Output of a DFT surrogate for possibly hypothetical materials (not calculations).

Within ML-r2SCAN, Cs4SCl2 (Cmmm, no. 65) is found to have an estimated band gap Eg of 1.77 eV. Within ML-r2SCAN, CaGe2Ga4 (P4_2/mnm, no. 136) is found to have an estimated band gap Eg of 0.00 eV.